| formula | symmetry | system | method | remark | formation energy of the defect with the Fermi level at mid-gap, under growth conditions that favour it [eV] |
|---|---|---|---|---|---|
| CdAs2O6 | P-31m | Si on As's site | an ML model of the study of a defect (r2SCAN+rVV10, against HSE06's band edges, with one trapped carrier's self-interaction removed) | further charges may be stable | 1.5 |